{"formula": "amorphous Rh32Nb30Si23Mg15 oxide", "xc": "ML-r²SCAN+rVV10", "remark": "a learned potential made the glass", "density (d) [g cm⁻³]": 4.23}
{"formula": "amorphous Al36Zn33Ga31 oxide", "xc": "ML-r²SCAN+rVV10", "remark": "a learned potential made the glass", "density (d) [g cm⁻³]": 4.45}
{"formula": "Hf₂₃.₄Mg₁₄.₉O₆₁.₇ glass", "xc": "ML-r²SCAN+rVV10", "remark": "a learned potential made the glass", "density (d) [g cm⁻³]": 7.67}
{"formula": "amorphous Ge21Se34Te45", "xc": "ML-r²SCAN+rVV10", "remark": "a learned potential made the glass", "density (d) [g cm⁻³]": 4.92}
{"formula": "germanium-sulfur glass (12 at.% Ge and 88 at.% S)", "xc": "ML-r²SCAN+rVV10", "remark": "a learned potential made the glass", "density (d) [g cm⁻³]": 2.25}
{"formula": "Si₁₅.₇Ti₁₃.₈P₃.₃O₆₇.₂ glass", "xc": "ML-r²SCAN+rVV10", "remark": "a learned potential made the glass", "density (d) [g cm⁻³]": 2.74}
{"formula": "Zr₂₅.₅Nb₄In₂.₃Ge₁.₃O₆₆.₉ glass", "xc": "ML-r²SCAN+rVV10", "remark": "a learned potential made the glass", "density (d) [g cm⁻³]": 5.48}
{"formula": "barium-tellurium-selenium glass (40 at.% Ba, 19 at.% Te and 41 at.% Se)", "xc": "ML-r²SCAN+rVV10", "remark": "a learned potential made the glass", "density (d) [g cm⁻³]": 5.19}
{"formula": "Te₂₄.₇Si₈.₇O₆₆.₇ glass", "xc": "ML-r²SCAN+rVV10", "remark": "a learned potential made the glass", "density (d) [g cm⁻³]": 4.88}
{"formula": "glassy iron-zirconium-silicon (65 at.% Fe, 18 at.% Zr and 17 at.% Si)", "xc": "ML-r²SCAN", "remark": "a learned potential made the glass", "density (d) [g cm⁻³]": 6.90}
{"formula": "amorphous Si82Ba18 oxynitride with 69% N", "xc": "ML-r²SCAN+rVV10", "remark": "a learned potential made the glass", "density (d) [g cm⁻³]": 3.50}
{"formula": "Si₁₇.₁Ca₁₆.₃P₄.₆O₆₂ glass", "xc": "ML-r²SCAN+rVV10", "remark": "a learned potential made the glass", "density (d) [g cm⁻³]": 2.77}